{"formula": "Nb3Au2 on GaN(000-1)", "xc": "ML-r2SCAN with HSE06 band edges", "remark": "this method failed a lab check", "Schottky barrier Φ_n [eV]": 1.0}
{"formula": "Ru2P/InGaAs2 (001)", "xc": "ML-r2SCAN with HSE06 band edges", "remark": "this method failed a lab check", "Schottky barrier Φ_n [eV]": 0.0}
{"formula": "CaGe2/ZnO (000-1)", "xc": "ML-r2SCAN with HSE06 band edges", "remark": "this method failed a lab check", "Schottky barrier Φ_n [eV]": 0.2}
{"formula": "MoNi3 on Ge(110)", "xc": "ML-r2SCAN with HSE06 band edges", "remark": "this method failed a lab check", "Schottky barrier Φ_n [eV]": 0.5}
{"formula": "LaH2/GaAs (100)", "xc": "ML-r2SCAN with HSE06 band edges", "remark": "this method failed a lab check", "Schottky barrier Φ_n [eV]": 0.3}
{"formula": "Ni3Al/BP (001)", "xc": "ML-r2SCAN with HSE06 band edges", "remark": "this method failed a lab check", "Schottky barrier Φ_n [eV]": 1.3}
{"formula": "Ni2In/AlGaN2 (000-1)", "xc": "ML-r2SCAN with HSE06 band edges", "remark": "this method failed a lab check", "Schottky barrier Φ_n [eV]": 2.8}
{"formula": "W on AlGaN2(0001)", "xc": "ML-r2SCAN with HSE06 band edges", "remark": "this method failed a lab check", "Schottky barrier Φ_n [eV]": 1.6}
{"formula": "Gd5Si3 on InAlAs2(001)", "xc": "ML-r2SCAN with HSE06 band edges", "remark": "this method failed a lab check; 4f levels left out", "Schottky barrier Φ_n [eV]": 0.2}
{"formula": "WGe2 on GaN(000-1)", "xc": "ML-r2SCAN with HSE06 band edges", "remark": "this method failed a lab check", "Schottky barrier Φ_n [eV]": 0.5}
{"formula": "Fe3Ge on AlGaN2(000-1)", "xc": "ML-r2SCAN with HSE06 band edges", "remark": "this method failed a lab check", "Schottky barrier Φ_n [eV]": 2.0}
{"formula": "TaRu/4H-SiC (000-1)", "xc": "ML-r2SCAN with HSE06 band edges", "remark": "this method failed a lab check", "Schottky barrier Φ_n [eV]": 1.2}
{"formula": "ErH2/Ge (111)", "xc": "ML-r2SCAN with HSE06 band edges", "remark": "this method failed a lab check; 4f levels left out", "Schottky barrier Φ_n [eV]": 0.4}
{"formula": "Ca2N on AlGaAs2(001)", "xc": "ML-r2SCAN with HSE06 band edges", "remark": "this method failed a lab check", "Schottky barrier Φ_n [eV]": 0.8}
{"formula": "WB2/α-Ga2O3 (11-20)", "xc": "ML-r2SCAN with HSE06 band edges", "remark": "this method failed a lab check", "Schottky barrier Φ_n [eV]": 0.3}
{"formula": "CoSn2 on α-Ga2O3(11-20)", "xc": "ML-r2SCAN with HSE06 band edges", "remark": "this method failed a lab check", "Schottky barrier Φ_n [eV]": 0.7}
{"formula": "NiGe on N-terminated diamond(001)", "xc": "ML-r2SCAN with HSE06 band edges", "remark": "this method failed a lab check", "Schottky barrier Φ_n [eV]": 3.2}
{"formula": "Nb6C5/Si (110)", "xc": "ML-r2SCAN with HSE06 band edges", "remark": "this method failed a lab check", "Schottky barrier Φ_n [eV]": 0.4}
{"formula": "TaIr3/SiGe (100)", "xc": "ML-r2SCAN with HSE06 band edges", "remark": "this method failed a lab check", "Schottky barrier Φ_n [eV]": 0.7}
{"formula": "YTe/F-terminated diamond (100)", "xc": "ML-r2SCAN with HSE06 band edges", "remark": "this method failed a lab check", "Schottky barrier Φ_n [eV]": 0.4}
{"formula": "Os/AlGaN2 (000-1)", "xc": "ML-r2SCAN with HSE06 band edges", "remark": "this method failed a lab check", "Schottky barrier Φ_n [eV]": 2.0}
{"formula": "ZrPt3/SiGe (100)", "xc": "ML-r2SCAN with HSE06 band edges", "remark": "this method failed a lab check", "Schottky barrier Φ_n [eV]": 0.7}
{"formula": "Ti3Au/4H-SiC (000-1)", "xc": "ML-r2SCAN with HSE06 band edges", "remark": "this method failed a lab check", "Schottky barrier Φ_n [eV]": 1.0}
{"formula": "Ni3Sb/InAs (100)", "xc": "ML-r2SCAN with HSE06 band edges", "remark": "this method failed a lab check", "Schottky barrier Φ_n [eV]": -0.3}